Machine-learning estimates, not calculations

MgWO4 (010) (P2/c) covered by LaZn5 (11-21) (P6/mmm) by ML-r²SCAN+rVV10 (remark: this method failed a lab check: work of separation) -> interface separation energy 0.88 J/m²
CdS (0001)A (P63mc) covered by Ta2AlC (0001) (P63/mmc) by ML-r²SCAN+rVV10 (remark: this method failed a lab check: work of separation) -> interface separation energy 3.22 J/m²